Crystal & Symmetry & Case & Theory & VBM depth below vacuum [eV] \\
\hline
AgCdInSe₃ & Cm & (010)-oriented surface, from the bulk band edges & ML-hybrid DFT (HSE06) & 5.7 \\
Ga2(CN2)3 & R-3c & (10-11) surface, from the bulk band edges & ML-hybrid DFT (HSE06) & 8.1 \\
AcZrSi₂₇N₁₉O₁₄ & P1̄ & (112)-oriented surface, from the bulk band edges & ML-hybrid DFT (HSE06) & 4.8 \\
K₄Al₂Pb₃I₆Br₁₈ & P2₁2₁2 & (221)-oriented surface, from the bulk band edges & ML-hybrid DFT (HSE06) & 6.8 \\
Fr₃CeF₆ & C2/m & (010)-oriented surface, from the bulk band edges & ML-hybrid DFT (HSE06) & 3.5 \\
ThTiO₄ & P2/c & (010)-oriented surface, from the bulk band edges & ML-hybrid DFT (HSE06) & 8.2 \\
Cd2SnPbF12 & P212121 & (010) surface, from the bulk band edges & ML-hybrid DFT (HSE06) & 11.4 \\
LiSiC2 & I41/a & (001) surface, from the bulk band edges & ML-DFT (r2SCAN) & 4.8 \\